Provenance: each value below was estimated by a machine-learned model emulating the named method, and none was calculated or measured. Some random noise has been added.

Estimated relaxed work of separation (impurity left on the energetically preferred surface) for an interface holding 8.4e14 atoms/cm² of F between RuAl(110) and B-ended aluminium diboride-type ZrB2(0001) (remark: this method has passed no lab check, and failed one on pairs that react) (surrogate r2SCAN+rVV10): about 0.87 J/m2.
Surrogate r2SCAN interfacial dopant segregation energy for substitutional Sb on the Si site at the Si(111) face beneath a layer of WP2 (relaxed from COD 1537273) (remark: an idealized interface): about -0.71 eV.
Based on surrogate r2SCAN, the interfacial segregation energy (energy at the preferred interface site, taking the semiconductor interior as zero) for the Co interstitial at the interface between CoSi2 (fluorite type) and Ge(110) (remark: an idealized interface) is estimated at -2.5 eV.
Note that the surrogate r2SCAN interface segregation energy (referenced to the dopant inside the semiconductor, negative if the best interface site attracts it) for substitutional S on the Ge site at the Sc/Ge(110) interface (remark: an idealized interface) is -3.5 eV.
Our surrogate r2SCAN estimate of the interfacial segregation energy for the Be/Si(110) heterointerface hosting substitutional C (remark: an idealized interface) is -0.9 eV.
For the 1NN complex of Cr at a site normally held by Si with the Nb interstitial in silicon, the surrogate HSE06 neutral-pair binding energy is 2.2 eV.
Checked the surrogate HSE06 binding energy of the added interstitial for the Zr interstitial attached to a monovacancy with four S substituted in its first shell in silicon (remark: all defects neutral) and got 1.9 eV.
When monolayer MoTe2 with Ta on the Te sublattice sitting right next to Re substituting for Te is treated with surrogate HSE06, the defect-pair binding energy (all species neutral, positive for attraction) is 0.8 eV.
Turning to a defect pair in SiGe, ordered as zinc blende (the real alloy is random) with an interstitial Sc atom next to Zn at a site normally held by Ge, the surrogate HSE06 binding energy (separated minus paired, all defects neutral) amounts to 2.43 eV.
As for an interface between MoNi4 and Ge(001) containing one Cl atom in an interstitial position (remark: an idealized interface), the segregation energy (energy change on moving the dopant from inside the semiconductor to its most stable interface site) with surrogate r2SCAN comes out at about -2.76 eV.
The predicted neutral binding energy (referenced to the two isolated neutral defects, positive if pairing is favoured) for the first-neighbour pair formed by one Re atom in place of a host Al atom and an interstitial Ru atom in zinc-blende AlAs, using surrogate HSE06, is 1.17 eV.
For a single Cu interstitial bound to the Se3V cluster in germanium, surrogate HSE06 gives the interstitial binding energy (relative to the existing neutral cluster and a distant neutral interstitial, positive if bound) as about 2.5 eV.
What does surrogate HSE06 give for the pairing energy (isolated neutral defects minus neutral pair, positive if bound) of Sb at a site normally held by Ge immediately neighbouring Y occupying one Si site in SiGe (F-43m)? 2.0 eV.
Density functional theory with surrogate r2SCAN puts the solute segregation energy (energy with the dopant at its preferred interface site less that with it in the semiconductor) for Si on the Ge sublattice at an interface site in the NbB2 (AlB2 type)/Ge(001) stack (remark: an idealized interface) at -0.4 eV.
Note on Hf substituting for C in the first coordination shell of Be at a site normally held by C in diamond: association energy (energy released on pairing, with all species neutral) with surrogate HSE06 is 4.9 eV.
